# A fitted model's guesses for known or invented materials (not simulated directly)

[ML-r²SCAN+rVV10] Ba8Cu3Ga4N5 (Immm): formation energy per atom = -0.58 eV/atom